Surrogate-model predictions

Q: What does estimated r2SCAN give for the Cd interstitial in the +2 charge state in tetragonal SrTiO3?
A: The migration enthalpy is 0.92 eV.

Task: estimate the estimated r2SCAN result for interstitial Co in the +2 charge state in Cu2O [Pn-3m] (cuprite).
Answer: activation energy for migration 0.64 eV

Task: estimate the ML-predicted HSE06 result for vacancy-assisted Bi on Si sites (with V_Si), q = -1 in 4H-SiC.
Answer: migration barrier 4.46 eV

Task: estimate the surrogate HSE06 result for Mo migration by the interstitial mechanism in ZnO [P63mc] (wurtzite, charge +3).
Answer: migration barrier 1.29 eV

Q: What does surrogate r2SCAN give for the B interstitial in bcc Nb?
A: The energy barrier for diffusion (excluding formation) is 0.94 eV.

Task: estimate the surrogate r2SCAN result for mobile interstitial Sn, q = 0 in bixbyite Sc2O3.
Answer: migration barrier 1.2 eV

Task: estimate the ML-estimated DFT (r2SCAN) result for vanadium diffusing interstitially in zinc-blende AlAs [F-43m, #216] (+1 charge state).
Answer: migration barrier 1.26 eV

Q: What does ML-predicted r2SCAN give for Al_Ru with a neighbouring V_Ru in Ru (hcp)?
A: The migration barrier is 2.12 eV.

Task: estimate the surrogate HSE06 result for interstitially diffusing As [+5] in YOF (rhombohedral).
Answer: kinetic barrier to long-range diffusion 2.55 eV

Task: estimate the ML-HSE06 result for Br migration by the vacancy mechanism in Ga2O3 [C2/m] (β-phase, on O's site, paired with a vacancy of O, charge +3).
Answer: migration barrier 2.13 eV

Q: What does ML-r2SCAN give for Nb on interstitial sites carrying total charge +1 in monoclinic ZrO2?
A: The migration barrier is 2.64 eV.

Q: What does ML-predicted r2SCAN give for Mn_i in the +1 charge state in GaP (zinc-blende)?
A: The diffusion barrier is 0.59 eV.